Crystal  Method  Remark  Static dielectric constant
a-Ge21Sb18Se9S52  ML-r2SCAN meta-GGA  a learned potential made the glass  11.4
a-(Al2O3)0.317(ZnO)0.561(P2O5)0.122  ML-r2SCAN meta-GGA  a learned potential made the glass  8.6
a-Hf0.66Si0.34O1.357N0.429  ML-r2SCAN meta-GGA  a learned potential made the glass  15.0
a-Ge55As11Sb10Te24  ML-r2SCAN meta-GGA  a learned potential made the glass  28.5